# A fitted model's guesses

crystal; space group; system; theory; remark; result
K2ZnH4; Pnma, orthorhombic; Zn_i center; ML-DFT-HSE06; further charges may be stable; acceptor level (-/0) above E_v 4.34 eV
Fr2PS5; P-1, triclinic; N_S center, under the most favorable growth conditions for the defect; ML-r2SCAN+rVV10 with HSE06 band edges; further charges may be stable; formation energy with the Fermi level at midgap 2.32 eV
Ba3SrRe2N6; P-3m1, trigonal; -; ML-DFT-r2SCAN; -; bulk modulus B_0 66 GPa
Al; Im-3m, cubic; dilute limit of Ta doping; ML-DFT-r2SCAN; -; heat of solution with respect to the pure elemental solute -0.52 eV